Machine-learning estimates.

| Crystal | Symmetry | Case | Theory | Remark | Result |
|---|---|---|---|---|---|
| Rb10BP7H20 | R-3 | substitutional C on the P site | ML-r2SCAN with HSE06 band edges | further charges may be stable | trap level Et − Ev (0/−1) 1.81 eV |
| (100) CrAlF5 surface | Immm | - | ML-r2SCAN+rVV10 | - | surface energy σ 0.60 J/m^2 |